| Crystal | Space group | Theory | Lowest plasmon energy [eV] |
|---|---|---|---|
| Th3Zn12FeGePd | P4/mmm | ML-DFT (r2SCAN) | 14 |
| Ta3Nb2FeB3 | P63/mmc | ML-DFT (r2SCAN) | 22 |
| triclinic Zn6FeRu7Pt3 | P-1, No. 2 | ML-DFT (r2SCAN) | 17 |
| PdAg4Mg5 | P4/mmm | ML-DFT (r2SCAN) | 9 |
| monoclinic LaCuZn11 | C2/m, No. 12 | ML-DFT (r2SCAN) | 12 |
| hexagonal Ag4Sn20Pt5Au6 | P6_3mc, No. 186 | ML-DFT (r2SCAN) | 13 |
| rhombohedral MoIrNi2 | R3m, No. 160 | ML-DFT (r2SCAN) | 14 |
| cubic Ca6Au16N | Im-3m, No. 229 | ML-DFT (r2SCAN) | 10 |